Calculated results with some random noise added

A H interstitial adjacent to a F-for-O substitution in monoclinic zirconia was studied in approximate HSE06, where its binding energy (positive if they attract) (between neutral defects) equals 2.61 eV.
Within approximate HSE06, a Hf-for-Al substitution adjacent to a B-for-Al substitution in w-aluminum nitride is found to have a binding energy (positive if they attract) (B_Al(0) + Hf_Al(0) → B_Al–Hf_Al(0)) of 0.43 eV.